* MgBeI4 [Pnma]: ML-hybrid DFT (HSE06) estimated energy gap 4.57 eV
* triclinic In17Mo2O36SbTe [P1, No. 1]: ML-hybrid DFT (HSE06) estimated energy gap 1.94 eV
* tetragonal B2F2H8Hf [I-4, No. 82]: ML-hybrid DFT (HSE06) estimated energy gap 5.97 eV
* rhombohedral CaLa2O6Zr [R3, No. 146]: ML-hybrid DFT (HSE06) estimated energy gap 6.01 eV